Estimates for ideal, clean interfaces

calcium(111) on a β-gallia-structured gallium oxide (100) substrate by ML-predicted r²SCAN+rVV10 (remark: this method failed a lab check: a work of adhesion's change between two substrates) → work of separation 1.3 J/m2